Estimated by a model fitted to DFT

Compound & Symmetry & Case & Theory & Remark & Result \\
\hline
bixbyite Sc2O3 & - & complex of a Li interstitial and a Mn interstitial & estimated HSE06 & - & complex binding energy for total charge +3 -0.37 eV \\
wurtzite GaN & - & Mo substituting for Ga adjacent to Y on the Ga sublattice & estimated HSE06 & shallow levels aren't counted & E_C − ε(+1/0) 0.68 eV \\
C & - & Nb on interstitial sites carrying total charge 0, diamond-cubic & estimated HSE06 & - & migration energy 3.05 eV \\
zinc-blende AlAs & F-43m & Nb on the Al sublattice paired with N at a site normally held by As at nearest-neighbour distance & ML-estimated HSE06 & - & binding energy (positive if they attract) (Fermi level at mid-gap) 0.52 eV \\
SiGe, ordered as zinc blende (the real alloy is random) & - & interstitial Ta atoms carrying total charge -1 & estimated r2SCAN & - & diffusion barrier 2.01 eV \\
In2O3 & Ia-3 & Mo in interstitial configuration in charge state +6, bixbyite & surrogate HSE06 & - & diffusion barrier 1.67 eV \\
α-quartz SiO2 & - & Cu at a Si site next to F in place of one O atom & ML-predicted HSE06 & shallow levels aren't counted & E(-1/-2) − E_VBM 4.2 eV \\
zinc-blende InP & - & nearest-neighbour configuration of Si at a site normally held by In and interstitial N & ML-predicted HSE06 & shallow levels aren't counted & ε(+2/+1) − E_V 0.1 eV \\
zinc-blende BAs & - & nearest-neighbour pair of the As monovacancy and the Li_B substitutional defect & estimated HSE06 & shallow levels aren't counted & transition level for -1/-2 relative to the VBM 1.6 eV \\
wurtzite ZnO & - & Br on O's site next to a vacancy of Zn & ML-HSE06 & shallow levels aren't counted & ε(0/-1) referenced to the valence band edge 0.85 eV \\
3C-GaP & - & first-neighbour pair formed by Na substituting for Ga and Cd at a site normally held by Ga & surrogate HSE06 & shallow levels aren't counted & 0/-1 level relative to the VBM 0.19 eV \\
monoclinic HfO2 & - & I_O-O_i pair & ML-estimated HSE06 & - & binding energy (positive if they attract) (I_O(+1) + O_i(0) → I_O–O_i(+1)) 1.28 eV \\
monoclinic ZrO2 & - & C_O substitutional defect next to an interstitial K atom & ML-HSE06 & shallow levels aren't counted & location of ε(+1/-1) above the valence band edge 2.76 eV \\
Si & - & Sb interstitial in charge state +3, diamond-cubic & ML-HSE06 & - & kinetic barrier to long-range diffusion 1.53 eV \\
4H-SiC & - & Cl substituting for C immediately neighbouring Te substituting for Si & ML-HSE06 & - & defect-pair binding energy for Cl_C(+1) + Te_Si(0) → Cl_C–Te_Si(+1) 1.74 eV \\
zinc-blende GaSb & - & complex of Si in place of one Ga atom and Ti at a Ga site & ML-HSE06 & - & binding energy (attraction positive) for Si_Ga(+1) + Ti_Ga(+1) + 2 e⁻ → Si_Ga–Ti_Ga(0) -0.18 eV \\
Au & Fm-3m & Nb migration by the vacancy mechanism, fcc, on Au's site, paired with a vacancy of Au & ML-r2SCAN & - & migration barrier 0.95 eV \\
HfSiO4 & I41/amd & single In atom replacing Hf with the Ba-on-Hf substitution as its nearest neighbour & surrogate HSE06 & shallow levels aren't counted & energy of the +1/0 transition below the conduction band bottom 6.94 eV \\
beta-Ga2O3 & C2/m & In on Ga's site next to Si on O's site & estimated HSE06 & - & association energy for In_Ga(0) + Si_O(+4) → In_Ga–Si_O(+4) -0.02 eV \\
YOF & R-3m & interstitial Pd diffusion, rhombohedral, charge 0 & ML-predicted r2SCAN & - & migration energy 1.36 eV \\
zinc-blende GaAs & - & K substituting for Ga next to Sn on the Ga site & ML-estimated HSE06 & - & binding energy (positive if they attract) (Fermi level at the valence band's top) 0.17 eV \\
Hf0.5Zr0.5O2 in hafnia's polar orthorhombic form, with Hf and Zr in alternate (001) planes & - & Y on the Hf site paired with a Cr interstitial & ML-HSE06 & - & stabilization energy of the pair in Y_Hf(-1) + Cr_i(+4) → Y_Hf–Cr_i(+3) 0.87 eV \\
ZrSiO4 & I41/amd & single As atom replacing O immediately neighbouring the Li_i defect & ML-predicted HSE06 & - & binding energy of the neutral pair 3.99 eV \\
β-Si3N4 & - & Sc_Si-H_i complex & ML-estimated HSE06 & - & complex binding energy, Sc_Si(-1) + H_i(+1) → Sc_Si–H_i(0) 1.23 eV \\